ML estimates for possibly hypothetical materials (not first-principles results)

Compound	Symmetry	Case	Functional	Result
MoSe2Cl12	Fdd2	-	ML-HSE06	predicted VBM–CBM gap 1.74 eV
KIPuCl5	P21	-	ML-r2SCAN+rVV10	electron effective mass m* 17.1 m0
RhTe4	P4/mcc	-	ML-r²SCAN	formation energy per atom -0.20 eV per atom
Y	P63/mmc	dilute Te solute	ML-r²SCAN	dissolution energy from the elemental solute -1.99 eV